Estimates, from a fitted model

Columns: ML-estimated fundamental gap [electronvolts]; ML-estimated Debye temperature θ_D [K]; ML-estimated heat conductivity [W/(cm K)]; ML-estimated atomic volume [Å³]; ML-estimated high-frequency dielectric constant
In0.8B0.2AlO3 4.7, 550, 0.0400, 10.96, 3.18
Sr2Ni0.1Zn0.9TeO6 4.1, 390, 0.0237, 12.52, 3.69
KNdSiS4 3.5, 240, 0.0117, 25.2, 4.76
Nd0.15AlBi0.85O3 (C2/c) 3.4, 410, 0.0212, 12.11, 4.77
Zn2Ga2Se4S 2.6, 260, 0.0279, 22.8, 6.3
Cd4Sb2I2.6Br0.4 1.8, 140, 0.0055, 33.2, 7.3
PdSnS4 1.3, 250, 0.108, 20.5, 10.1
Sn0.8Ge0.2O 1.6, 300, 0.0283, 17.61, 6.4
Li0.21Ag0.79GaSe2 1.9, 210, 0.0077, 23.9, 6.5
Ta2Br7H15N6 2.9, 190, 0.0122, 14.66, 3.42
Ge2Ag2CdS6 2.4, 220, 0.0054, 22.3, 5.9
NaV3(TaO3)4 0.50, 490, 0.0339, 11.14, 7.0
Y2Te3 (diyttrium tritelluride) 1.1, 210, 0.0169, 33.5, 8.9
Zr0.01Sn0.99O2 3.9, 560, 0.77, 11.84, 3.97
Mn0.16Zn0.84SiN2 3.9, 690, 0.115, 10.79, 4.52
Sr0.05Ba0.95Se 3.5, 210, 0.0340, 35.4, 4.78